Estimates, from a fitted model

# ML-estimated atomic volume [Å³ per atom]; ML-estimated room-temperature thermal conductivity [W/(m K)]
RbInH$_{8}$N$_{4}$: 11.20 2.27
ScPd$_{2}$Al: 15.90 28.4
Y$_{5}$Re$_{3}$C$_{8}$ (#127): 13.91 10.5
GdOs: 20.8 19.4
HoIrRuO: 14.55 12.5
Er4PtAu (F-43m): 24.4 2.76
Ba$_{4}$MoAs$_{4}$O: 29.1 1.14
LuV$_{4}$Ag$_{3}$O$_{12}$: 12.79 1.28